Approximate values from a learned model

Crystal; Theory; Remark; W_sep [J/m2]
RbBr (110)/LaSeF (10-10) junction; ML-r2SCAN+rVV10; this method failed a lab check; 0.39
Pd13Te3 (100)/TmTl (110) junction; ML-r2SCAN+rVV10; this method failed a lab check; 3.39
Pnma Cr3C2(001) on Immm RbO(001); ML-r2SCAN+rVV10; this method failed a lab check; 0.49
MgGeAs2 (001)/BaMg2As2 (0001) junction; ML-r2SCAN+rVV10; this method failed a lab check; 1.00
YPt2 (110)/NbAs (001) junction; ML-r2SCAN+rVV10; this method failed a lab check; 3.85
TiSi (001)/α-W (100) junction; ML-r2SCAN+rVV10; this method failed a lab check; 4.70
Fm-3m Ir(100) on 4H SiC(10-10); ML-r2SCAN+rVV10; this method failed a lab check; 4.26
P63/mmc Ti2AlC(0001) on P4/mmm FePt(100); ML-r2SCAN+rVV10; this method failed a lab check; 5.45
Ca3SiO (110)/GaAs (111)B junction; ML-r2SCAN+rVV10; this method failed a lab check; 1.70
FeAl6 (100)/YF3 (010) junction; ML-r2SCAN+rVV10; this method failed a lab check; 0.49
Ibam Na3AgO2(001) on I-4 Cu2ZnSnS4(001), fit 3; ML-r2SCAN+rVV10; this method failed a lab check; 1.35
Ta2N (10-10)/PbS (100) junction; ML-r2SCAN+rVV10; this method failed a lab check; 2.27